Rough figures, taken from calculations and perturbed at random

approximate r2SCAN predicts that substitutional Ti on the Ga sublattice diffusing with a Ga vacancy in charge state -2 in GaP (space group F-43m) (zinc-blende) has a migration barrier (in all three dimensions) of 1.96 eV.